compound, symmetry, method, ρ(300 K) [μΩ·cm]
Ti2VMo5, I4/mmm, ML-r2SCAN, 16.5
Ca2Zn2Al, C2/m, ML-r2SCAN, 35.7
Ga3Zr2Te, P6/mmm, ML-r2SCAN, 45.7
Ta5Al3, "C2/m, No. 12", ML-r2SCAN, 71